Estimates, from a fitted model

Columns: ML-estimated coefficient of linear thermal expansion [10⁻⁶/K]; ML-estimated θ_D [kelvin]; ML-estimated thermal conductivity [W m⁻¹ K⁻¹]
K3Sr2Mg3F13 = 21.0 405 2.01
YInFe2 = 13.3 298 7.6
Pt0.58Rh0.42 = 8.6 338 80
Ti2AlC0.65N0.35 = 8.1 712 29.8
Sr3Cr2As4 = 13.7 246 2.04
P2Zr2O7 = 7.9 463 5.9
CoTaO4 = 5.2 496 5.3
CaSr2H6 = 16.4 412 3.44